Machine-learning estimates for materials that may not exist (not first-principles results)

With ML-DFT-r2SCAN, we obtain for Ge1 O3 Sr2 [P3̄] an electron effective mass of 1.0 electron masses.
With ML-r2SCAN+D3, we obtain for amorphous Te38Ge8Sb10S38Se6 (remark: a learned potential made the glass) a formation energy of -0.1 eV/atom.
With ML-DFT-r2SCAN, we obtain for BaCa6Lu2O12 [I4/mmm] a predicted band gap of 0.7 eV.
With ML-HSE06 + SOC, we obtain for GaAs₀.₅Sb₀.₅/In₀.₁₈₇₅Al₀.₈₁₂₅As₀.₁₂₅P₀.₈₇₅, strained to GaAs (001) (remark: this method failed a lab check) an electron barrier from the first layer into the second of -0.3 eV.